{"formula": "AlBiSe3", "sg": "P2_1/m", "xc": "ML-r2SCAN+rVV10", "remark": "without LO-TO splitting", "highest-frequency Γ mode without LO–TO splitting [1/cm]": 413}
{"formula": "BiHfO6TiTl", "sg": "R3m", "xc": "ML-DFT-r2SCAN", "remark": "without LO-TO splitting", "highest-frequency Γ mode without LO–TO splitting [1/cm]": 773}
{"formula": "AuBaGe", "sg": "P6_3mc", "xc": "ML-DFT-r2SCAN", "remark": "without LO-TO splitting", "highest-frequency Γ mode without LO–TO splitting [1/cm]": 182}
{"formula": "AgAs3Sc4Te3", "sg": "P2_1", "xc": "ML-DFT-HSE06", "remark": "without LO-TO splitting", "highest-frequency Γ mode without LO–TO splitting [1/cm]": 259}
{"formula": "NbNiPt2", "sg": "Pnma", "xc": "ML-DFT-r2SCAN", "remark": "without LO-TO splitting", "highest-frequency Γ mode without LO–TO splitting [1/cm]": 234}
{"formula": "CaIn3Se12Y16", "sg": "P-1", "xc": "ML-r2SCAN+rVV10", "remark": "without LO-TO splitting", "highest-frequency Γ mode without LO–TO splitting [1/cm]": 222}
{"formula": "BiF7Ru", "sg": "Pnnm", "xc": "ML-r2SCAN+rVV10", "remark": "without LO-TO splitting", "highest-frequency Γ mode without LO–TO splitting [1/cm]": 650}
{"formula": "AgAl3Cu3Tb4Zn", "sg": "P-4m2", "xc": "ML-DFT-r2SCAN", "remark": "without LO-TO splitting", "highest-frequency Γ mode without LO–TO splitting [1/cm]": 282}